Machine-learning estimates, not calculations

La(0001) [P6<sub>3</sub>/mmc] with a K(111) [Im-3m] overlayer was studied in ML-estimated r2SCAN+rVV10, where its interface separation energy equals 0.58 J/m2. Im-3m Ta(110) on P63mc BeO(11-20) was studied in ML-estimated r2SCAN+rVV10 (remark: this method failed a lab check: work of separation), where its interface separation energy equals 1.31 J/m2. BN(0001) [P6<sub>3</sub>/mmc] with a WC(11-20) [P-6m2] overlayer was studied in ML-estimated r2SCAN+rVV10 (remark: this method failed a lab check: work of separation), where its interface separation energy equals 0.65 J/m2. TiB(001) [Pnma] with a V<sub>3</sub>Si(110) [Pm-3n] overlayer was studied in ML-estimated r2SCAN+rVV10, where its interface separation energy equals 5.84 J/m2. Within ML-estimated r2SCAN+rVV10, MnPt(110) [P4/mmm] with a V<sub>3</sub>B<sub>2</sub>(100) [P4/mbm] overlayer is found to have an interface separation energy of 4.58 J/m2. Within ML-estimated r2SCAN+rVV10, Bi<sub>2</sub>TeO<sub>6</sub>(010) [Cmce] with a Si(100) [Fd-3m] overlayer is found to have an interface separation energy of 3.35 J/m2. Within ML-estimated r2SCAN+rVV10, MgSc<sub>2</sub>S<sub>4</sub>(110) [Fd-3m] with a W(110) [Im-3m] overlayer (remark: this method failed a lab check: work of separation) is found to have an interface separation energy of 1.67 J/m2. LaPt<sub>2</sub>(110) [Fd-3m] with a Pt(110) [Fm-3m] overlayer was studied in ML-estimated r2SCAN+rVV10, where its interface separation energy equals 4.39 J/m2. RuAl(110) on top of OsO<sub>2</sub>(101) was studied in ML-estimated r2SCAN+rVV10 (remark: this method has passed no lab check, and failed one on pairs that react), where its work of interfacial separation per unit area equals 3.21 J/m2. Within ML-estimated r2SCAN+rVV10, Pm-3m PrCd(111) on P3221 SiO2(10-10) (remark: this method failed a lab check: work of separation) is found to have an interface separation energy of 2.97 J/m2. Within ML-estimated r2SCAN+rVV10, GeTe(11-20) [R3m] with an Ag<sub>3</sub>PO<sub>4</sub>(110) [P-43n] overlayer is found to have an interface separation energy of 1.02 J/m2. I4/mmm Bi2O2Se(112) on P4/nmm BiOI(001) was studied in ML-estimated r2SCAN+rVV10, where its interface separation energy equals 0.3 J/m2. AgScO<sub>2</sub>(0001) [R-3m] with a MgAl<sub>2</sub>O<sub>4</sub>(111) [Fd-3m] overlayer was studied in ML-estimated r2SCAN+rVV10, where its interface separation energy equals 2.99 J/m2. Within ML-estimated r2SCAN+rVV10, Mo(110) on top of OsO<sub>2</sub>(110) (remark: this method has passed no lab check, and failed one on pairs that react) is found to have a work of interfacial separation per unit area of 3.95 J/m2. Within ML-estimated r2SCAN+rVV10, LiO(0001) [P6<sub>3</sub>/mmc] with a Nb<sub>6</sub>C<sub>5</sub>(11-1) [C2/m] overlayer (remark: this method failed a lab check: work of separation) is found to have an interface separation energy of 6.32 J/m2. Within ML-estimated r2SCAN+rVV10, Pm-3m SrHg(110) on P63/mmc Ru(10-11) is found to have an interface separation energy of 2.59 J/m2.